Surrogate-model predictions

With ML-r2SCAN, we obtain for the interstitial Sr atom with charge +2 in HfO2 (polar orthorhombic) a migration barrier of 2 eV. With estimated HSE06, we obtain for a complex of C substituting for O and interstitial Ni in rhombohedral LaAlO3 (remark: shallow levels aren't counted) a thermodynamic charge transition level (-1/-2) from the valence band of 4.1 eV. With ML-estimated HSE06, we obtain for Be on Si's site next to Lu on Zr's site in zircon, ZrSiO4 a binding energy at E_F = mid-gap of -0.67 eV. With ML-estimated HSE06, we obtain for a nearest-neighbor pair of an extra, interstitial H atom and an Al atom occupying a Ga site in zinc-blende GaAs a binding energy of the neutral pair of 0.08 eV. With ML-estimated HSE06, we obtain for a complex of a vacant N site and an extra, interstitial Fe atom in β-Si3N4 a charge-conserving binding energy for v_N(-1) + Fe_i(+1) → v_N–Fe_i(0) of 3.17 eV. Calculations on a complex of a Ti atom occupying a Zr site and an Y_Zr substitution in HfZrO4 [Pc] (an ordered alloy) with surrogate HSE06 (remark: shallow levels aren't counted) yield a thermodynamic charge transition level (+1/0) from the valence band of 0.59 eV. With ML-predicted r²SCAN, we obtain for diffusion of interstitial vanadium in 3C-carborundum (doubly positive) a migration barrier of 2.8 eV. Calculations on a nearest-neighbor pair of a Li_i interstitial and Sr on the W site in 2H-WS2 with surrogate HSE06 (remark: shallow levels aren't counted) yield a (0/-1) level measured from the valence band maximum of 0.3 eV. Calculations on a nearest-neighbor pair of a Ni interstitial and a vacant Sn site in rutile SnO2 [P42/mnm] with ML-predicted HSE06 (remark: shallow levels aren't counted) yield a position of the 0/-1 level above the VBM of 1.63 eV. Calculations on Mo interstitial, q = +2 in CdTe [F-43m] (zinc-blende) with ML-HSE06 yield a migration energy of 0.79 eV. With ML-estimated HSE06, we obtain for the Na_Cu-Sb_Cu pair in Cu2O [Pn-3m] an energy lowering upon pairing, Na_Cu(0) + Sb_Cu(0) → Na_Cu–Sb_Cu(0) of 0.15 eV. With surrogate HSE06, we obtain for the Cl-on-Se substitution immediately neighbouring the Fe interstitial in bulk 2H-WSe2 (remark: shallow levels aren't counted) a CBM-referenced depth of ε(+3/+2) of 1.42 eV. With surrogate HSE06, we obtain for the Sc_In-Sn_Ga complex in crystalline InGaZnO4, with Ga and Zn ordered in rows a pair binding energy for a Fermi level at the conduction band's bottom of 0.05 eV. Calculations on a nearest-neighbor pair of a Si atom at an interstitial site and Li substituting for Si in diamond cubic Si [Fd-3m] with ML-predicted HSE06 yield a neutral binding energy of 3.8 eV. Calculations on C in interstitial configuration in the 0 charge state in rutile GeO2 with ML-estimated r2SCAN yield a migration barrier of 1.79 eV. With ML-HSE06, we obtain for Ti on the Ga sublattice in the first coordination shell of Sc on the Ga sublattice in wurtzite GaN a defect-pair binding energy for Sc_Ga(0) + Ti_Ga(0) → Sc_Ga–Ti_Ga(0) of 0.13 eV.